Predictions of a model fitted to DFT for materials that may not exist (not first-principles results):

When hexagonal Hf3ZrCo2B3 (P63/mmc, hexagonal) is calculated with ML-DFT-r2SCAN, the plasmonic quality −ε1/ε2 at 633 nm is 0.05.

When tetragonal Mg4Rh3Al (I4/mmm, tetragonal) is calculated with ML-DFT-r2SCAN, the plasmonic quality −ε1/ε2 at 633 nm is 0.56.

We ran ML-r2SCAN+rVV10 on monoclinic In3SnBi4 (C2/m, monoclinic) and found that its plasmonic quality −ε1/ε2 at 633 nm is 0.95.

When cubic ordered Zr0.75Ti0.25C (Pm-3m, cubic) is calculated with ML-DFT-r2SCAN, the plasmonic quality −ε1/ε2 at 633 nm is 0.00.